# Predictions of a model fitted to DFT for real and hypothetical materials (not simulated directly)

Calculations on interstitial H in GeO [Pca21] (in the growth that favours it most) with ML-r²SCAN+rVV10 with HSE06 band edges (remark: further charges may be stable) yield a formation energy (E_F = E_g/2) of 1.70 eV.